Estimates for ideal, clean interfaces

hexagonal Ru(101̄1)/tetragonal Ba₄Sb₂O(101) interface by ML-predicted r²SCAN+rVV10 (remark: this method failed a lab check: work of separation) => work per unit area to separate the interface into two free surfaces 1.86 J/m2
P213 RhSi(100) on I4/mmm TiAl3(112) by ML-predicted r²SCAN+rVV10 => work per unit area to separate the interface into two free surfaces 2.87 J/m2